Estimates, from a fitted model

Columns: ML-estimated bulk modulus B [gigapascals]; ML-estimated Debye temperature [kelvins]; ML-estimated hardness [GPa]; ML-estimated volume per atom [Å³]; ML-estimated highest phonon frequency [cm⁻¹]
FeEuSi₃: 94, 398, 6.2, 16.70, 413
YNi₄Si₁₂: 138, 581, 12, 14.56, 439
Fe0.8Co0.2N: 194, 492, 7.3, 10.05, 665
Ca₃AlTe₂: 38.5, 251, 2.4, 30.1, 278
CsCaSn₂Cl₇: 17.5, 169, 0.77, 30.2, 286
Ce2MgSn2 (P4/mbm): 57, 231, 3.1, 28.9, 218
Zr0.05Hf0.95Te3: 42.9, 172, 1.6, 28.5, 195
Ge₂PbAu₂: 82, 157, 2.1, 20.9, 189